Surrogate-model predictions

rhombohedral LiTaO3 (space group No. 161), W_i diffusion, q=+3; ML-predicted DFT (r2SCAN); migration barrier: 2.41 eV
hafnon (HfSiO4), Ti_Hf–N_O complex; ML-predicted hybrid DFT (HSE06) (remark: shallow levels aren't counted); transition level above valence band (0/-1): 2.44 eV
TiO2 (space group I41/amd), Ga migration by the interstitial mechanism, anatase, charge +1; ML-predicted DFT (r2SCAN); migration barrier: 1.05 eV
bixbyite In2O3 (space group No. 206), Mo_i diffusion, q=+3; ML-predicted DFT (r2SCAN); migration barrier: 1.76 eV
monoclinic ZrO2 (space group P21/c), Ge on Zr's site next to Si on Zr's site; surrogate hybrid DFT (HSE06); binding energy (positive if they attract) (Ge_Zr(-2) + Si_Zr(-1) → Ge_Zr–Si_Zr(-3)): 0.13 eV
m-HfO2, Mn_i–F_O complex; ML-estimated hybrid DFT (HSE06) (remark: shallow levels aren't counted); transition level above valence band (+5/+4): 1.27 eV
Al1 N1, C_i–As_N complex; surrogate hybrid DFT (HSE06) (remark: shallow levels aren't counted); transition level above valence band (0/-1): 3.82 eV
Al2O3 (space group C2/m), Mn migration by the interstitial mechanism, θ-phase, charge +4; estimated DFT (r2SCAN); migration barrier: 1.54 eV
wurtzite GaN (space group P63mc), I on N's site next to a vacancy of Ga; estimated hybrid DFT (HSE06); binding energy (positive if they attract) (I_N(+2) + v_Ga(0) → I_N–v_Ga(+2)): 3.5 eV
Si, Cr_i–Te_Si complex; surrogate hybrid DFT (HSE06) (remark: shallow levels aren't counted); transition level above valence band (+2/+1): 0.47 eV
alpha-quartz GeO2 (space group No. 152), Ni_i–V_Ge complex; surrogate hybrid DFT (HSE06) (remark: shallow levels aren't counted); transition level above valence band (-3/-4): 5.43 eV
cubic diamond (C), Sb_C–As_C complex; ML-hybrid DFT (HSE06); binding energy (positive if they attract) (between neutral defects): -0.34 eV
Al1 As1, Si_i diffusion, q=+1; ML-DFT (r2SCAN); migration barrier: 1.05 eV
4H-SiC, Zn_Si–Al_Si complex; ML-predicted hybrid DFT (HSE06); binding energy (positive if they attract) (Al_Si(-1) + Zn_Si(-2) → Al_Si–Zn_Si(-3)): -0.96 eV
zinc-blende ZnS, Sc_Zn–Mg_Zn complex; estimated hybrid DFT (HSE06) (remark: shallow levels aren't counted); transition level above valence band (+1/0): 3.15 eV
sinoite (Si2N2O), In_Si–Cu_Si complex; ML-predicted hybrid DFT (HSE06) (remark: shallow levels aren't counted); transition level below conduction band (-2/-3): 3.36 eV